- phosphorus in rhodium at 550 K: ML-r²SCAN grain boundary segregation free energy -1.49 eV
- C₁₂H₇LaN₂O₇ (Cc, #9): ML-r²SCAN conduction-band effective mass 6.9 m0
- interface between Tl (0001) and CaF₂ (111): ML-r²SCAN+rVV10 with HSE06 band edges electron barrier height 3.21 eV
- Ag₄₂Ca₇Ge₁₅ (P4/mmm, #123): ML-r²SCAN ωp 3.86 eV
- interface between Nb₃In and BeTe (110): ML-r²SCAN γ_int 0.74 J m-2
- Cu₂O₆Ra (P-31m, #162), V(Ra)×, at the Ra-rich extreme: ML-r²SCAN defect formation energy 9.37 eV
- Ca₂CoCu₅O₈ (P-4m2, #115): ML-r²SCAN+U bulk modulus B 137 GPa
- B₂GdRu (Pnma, #62): ML-r²SCAN shear modulus G 109 GPa
- GeRu₄SnTa₂ (P4/mmm, #123), (111) surface plane: ML-r²SCAN electron work function 4.29 eV
- a-HfO₂-SiO₂-Ta₂O₅ (20.1 mol% SiO₂ and 5.8 mol% Ta₂O₅, balance HfO₂): ML-r²SCAN with HSE06's shift (remark: a learned potential made the glass; this method failed a lab check) estimated band gap energy by the Tauc method 5.22 eV
- Ca₂SSe (Pmmn, #59), (001) surface plane: an ML model of the study of adsorption in HSE06 (starting from r²SCAN+rVV10's structures) S adsorption energy (HSE06) 0.68 eV
- interface between TiPt₈ and AlAs (001): ML-r²SCAN with HSE06 band edges (remark: this method failed a lab check) electron barrier height 0.94 eV
- a-Al₀.₈₃Sc₀.₁₇OxNy (N/(N+O) = 0.07): ML-r²SCAN (remark: a learned potential made the glass) static relative permittivity εr 10.4
- interface between YRh₅ and c-BN (110): ML-r²SCAN γ_int 2.94 J m-2
- interface between YZn₃ and Si (001): ML-r²SCAN with HSE06 band edges (remark: this method failed a lab check) electron barrier height 0.15 eV
- GeKO₅Ta (P-1, #2), (001) surface plane: an ML model of the study of adsorption in HSE06+D4 (starting from r²SCAN's structures) adsorption energy E_ads of CO calculated using HSE06 with the D4 dispersion correction -0.31 eV
- La3RuSn2 (Pnma): ML-r²SCAN estimated Eg 0.00 eV
- Pd on top of a-HfSiO₄: ML-r²SCAN (remark: a learned potential made the glass; this method failed a lab check) WF_eff 5.17 eV
- L10 MnPt (110) deposited on rhombohedral KYS₂ (10-11): ML-r²SCAN+rVV10 (remark: this method failed a lab check) interfacial work of separation 1.02 J m-2
- hexagonal WC (10-10)/tetragonal Sm₂O₂Te (101) interface, coincidence cell 3: ML-r²SCAN+rVV10 with HSE06 band edges (remark: this method failed a lab check; 4f levels left out) electron barrier height 1.98 eV
- K₂O₇Se₂ (P-1, #2), (010) surface plane: ML-r²SCAN ionization potential (IP) 7.61 eV
- amorphous La₂O₃/Y₂O₃/Al₂O₃-doped TiO₂ (9.4 mol% La₂O₃, 5.3 mol% Y₂O₃ and 2.9 mol% Al₂O₃): ML-r²SCAN+rVV10 (remark: a learned potential made the glass) Young's modulus (Y) 115 GPa
- Ca₂Hf₃In₁₈Mg₆Pt₅ (C2/m, #12): ML-r²SCAN ωp 3.09 eV
- InLiSSe (C2/m, #12): ML-HSE06 estimated Eg 2.59 eV
- Tm15S22 (C2/m), (100) surface: ML-r²SCAN specific surface energy 0.80 J m-2
- Bi₁₅O₆₄OsSi₂₄ (R3m, #160): ML-HSE06 estimated Eg 1.96 eV
- HgO₁₀Ru₂Sr₃ (P2₁/c, #14): ML-r²SCAN bulk modulus B 67 GPa
- orthorhombic Y₃Ge₄ (001)/rhombohedral Sb₂TeSe₂ (0001) interface: ML-r²SCAN+rVV10 with HSE06 band edges (remark: this method failed a lab check) electron barrier height -0.22 eV
- GeH (Pnnm, #58), (110) surface plane: ML-r²SCAN specific surface energy 0.18 J m-2
- monoclinic ZnWO₄ (010) grown on tetragonal CuGaS₂ (101): ML-r²SCAN+rVV10 with HSE06 band edges valence band offset Ev(film) − Ev(substrate) -2.52 eV
- BeCoSbS2 (Pca21), (010) surface: ML-r²SCAN+rVV10 specific surface energy 0.83 J m-2
- LuPd5 (F-43m), (100) surface: ML-r²SCAN specific surface energy 1.59 J m-2